Estimates for ideal, clean interfaces

| formula | functional | remark | work of separation [J/m^2] |
|---|---|---|---|
| Ag(100)/RbHoS2(10-14) stack | surrogate r2SCAN+rVV10 | this method failed a lab check: work of separation | 0.83 |
| Ag(100)/LaCd(111) stack | surrogate r2SCAN+rVV10 | - | 1.91 |
| Ni3S2(10-11)/YCo5(11-21) stack | surrogate r2SCAN+rVV10 | - | 2.72 |
| AgMg(110)/YF3(111) (β-YF3 structure) | surrogate r2SCAN+rVV10 | this method failed a lab check: a work of adhesion's change between two substrates | 0.73 |
| Cu3Al(001)/PdCoO2(01-12) stack | surrogate r2SCAN+rVV10 | - | 2.18 |
| HoTe(100)/PbSe(110) stack | surrogate r2SCAN+rVV10 | this method failed a lab check: work of separation | 0.85 |
| Ti2O(10-10)/SrNb4O6(001) stack | surrogate r2SCAN+rVV10 | - | 2.64 |
| Pm-3m LaPb3(110) on Pbam Ti9Se2(100) | surrogate r2SCAN+rVV10 | - | 2.49 |